Machine-learning estimates, not calculations

surrogate HSE06 predicts that a complex of Al replacing a Si atom and Sb at a C site in 4H-SiC has a binding energy (positive if they attract) (Fermi level at the valence band's top) of 1.28 eV.